Calculated results with some random noise added

Rh, Ru on the Rh site paired with a Rh vacancy, fcc by approximate r2SCAN -> hopping barrier for long-range diffusion (in all three dimensions) 1.94 eV
HfSiO4, +2 state of Be_i, zircon-type by approximate r2SCAN -> kinetic barrier to long-range diffusion (along [0 0 1]) 0.3 eV